Machine-learning estimates for known or invented materials:

## Hf4H6FeO6 (P212121)
ML-DFT-HSE06 results
predicted bandgap energy: 3.1 eV

## non-crystalline Hf20.6Sc12.6Al5O50N11.7
ML-r2SCAN+rVV10 results
remark: a learned potential made the glass
elastic modulus (E): 152 GPa

## BaSe3S4 (P3)
ML-DFT-PBEsol results
heat of formation: -0.5 eV/atom

## HgZnS2 (P-4m2), S antisite on the Zn site
ML-DD-RSH-CAM results
remark: further charges may be stable
E(0/-1) - E_VBM: 1.7 eV

## AgTaF6 (001)/cubic GeTe (111) heterointerface
ML-r2SCAN+rVV10 with HSE06 band edges results
band offset VBM(AgTaF6) − VBM(GeTe): -3.3 eV

## Ag2Ga2Te3S (C2), Te antisite on the S site, growth conditions giving the lowest defect formation energy
ML-r2SCAN with HSE06 band edges results
remark: further charges may be stable
energy of defect formation with the Fermi level at the gap centre: 0.0 eV

## In0.6875Al0.3125As0.4375P0.5625/Al0.125Ga0.875As0.1875Sb0.8125 heterostructure, pseudomorphic on In0.8125Ga0.1875P(110)
ML-HSE06 with spin–orbit coupling results
remark: this method failed a lab check
band offset CBM(Al0.125Ga0.875As0.1875Sb0.8125) − CBM(In0.6875Al0.3125As0.4375P0.5625): 0.1 eV

## bilayer Nb3SiTe6
ML-r2SCAN+rVV10 results
remark: this method failed a lab check
interlayer separation energy: 0.36 J/m2